Surrogate-model predictions

compound; theory; remark; W_sep [J/m^2]
Fm-3m PbSe(110) on Fd-3m C(111); ML-r2SCAN+rVV10; -; 1.74
cubic ZrC (100) deposited on tetragonal Sr4P2O (001); ML-r2SCAN+rVV10; this method failed a lab check: work of separation; 0.81
MgCu2-type ScNi2 (100) deposited on orthorhombic La3TaO7 (100); ML-r2SCAN+rVV10; this method failed a lab check: work of separation; 2.28
orthorhombic PtGe (011) deposited on hexagonal Sr (0001); ML-r2SCAN+rVV10; -; 2.15
B2 LiTl (110) deposited on bcc Cr (110); ML-r2SCAN+rVV10; -; 2.36
Nb (110)/TaN-terminated TaN (11−21) (ε-TaN structure) interface; ML-r2SCAN+rVV10; this method has passed no lab check, and failed one on pairs that react; 3.94
CsCl-type YAg (110) deposited on 3R-CuCrO2 (11-20); ML-r2SCAN+rVV10; this method failed a lab check: work of separation; 2.68
cubic MgPd (110) deposited on L12 Ni3Si (111); ML-r2SCAN+rVV10; -; 3.2
P63/mmc Ti3AlC2(0001) on F-43m SiC(111)B; ML-r2SCAN+rVV10; this method failed a lab check: work of separation; 6.25
Pm-3m TlBr(110) on Ibam SiSe2(010); ML-r2SCAN+rVV10; -; 0.21
I41md NbAs(101) on R-3m Bi(0001); ML-r2SCAN+rVV10; -; 0.81
hexagonal InN (10-10) deposited on tetragonal RbAgO (110); ML-r2SCAN+rVV10; -; 0.85
Fm-3m LiI(110) on Fddd Sc2S3(001); ML-r2SCAN+rVV10; -; 0.44
Nb(110) on MgO(110) (rock salt structure); ML-r2SCAN+rVV10; this method failed a lab check: a work of adhesion's change between two substrates; 2.1
tetragonal NbPd3 (101) deposited on hexagonal Tc (0001); ML-r2SCAN+rVV10; -; 4.98
C2/m Ni3Sn4(001) on P63/mmc Cd(10-10); ML-r2SCAN+rVV10; -; 1.53
B2 TbZn (100) deposited on orthorhombic MoGe2 (101); ML-r2SCAN+rVV10; -; 3.58
C49 ZrSi2 (010) deposited on orthorhombic AlGaN2 (100) [wurtzite (11-20)]; ML-r2SCAN+rVV10; this method failed a lab check: work of separation; 3.24
orthorhombic CaSnO3 (001) deposited on orthorhombic perovskite NdRhO3 (001); ML-r2SCAN+rVV10; -; 3.1
I4/mmm WSi2(001) on Pm-3m NdHg(111); ML-r2SCAN+rVV10; -; 2.68
tetragonal MoSi2 (001) deposited on hexagonal Pm (0001); ML-r2SCAN+rVV10; -; 3.44
Cmcm ScGe(111) on I4/mcm Fe2B(101); ML-r2SCAN+rVV10; -; 2.84
Im-3m Na(110) on Fd-3m MgCu2(100); ML-r2SCAN+rVV10; -; 1.32
Cmcm TaB(010) on Pbcn Mo2C(010); ML-r2SCAN+rVV10; -; 5.33
Pm-3m TiIr3(111) on Fm-3m LaBi(100); ML-r2SCAN+rVV10; -; 2.52
tetragonal Y2BiO2 (103) deposited on body-centered cubic Nb (100); ML-r2SCAN+rVV10; -; 2.3
trigonal Ni2In3 (01-11) deposited on trigonal CaCd2As2 (0001); ML-r2SCAN+rVV10; this method failed a lab check: work of separation; 1.08
tetragonal Mo5Si3 (110) deposited on B2 TbZn (110); ML-r2SCAN+rVV10; -; 3.26
C49 ZrSi2 (010) deposited on tetragonal SnO2 (100); ML-r2SCAN+rVV10; this method failed a lab check: work of separation; 3.64
cubic TiIr3 (110) deposited on cubic RbF (100); ML-r2SCAN+rVV10; this method failed a lab check: work of separation; 0.63
TiSi2 (111) [Fddd] deposited on orthorhombic ZnAs (010); ML-r2SCAN+rVV10; this method failed a lab check: work of separation; 1.34
D8m W5Si3 (110) deposited on tetragonal InGaP2 (112) [zincblende (110)]; ML-r2SCAN+rVV10; this method failed a lab check: work of separation; 2.53